Machine-learning estimates, not calculations

Compound; Functional; Remark; W_sep [J/m²]
cubic Laves phase PrPt2 (110)/tetragonal WO3 (001) interface; ML-predicted r2SCAN+rVV10; this method failed a lab check: work of separation; 1.9
cubic HfN (100)/monoclinic TaTe2 (20-1) interface; ML-predicted r2SCAN+rVV10; -; 1.5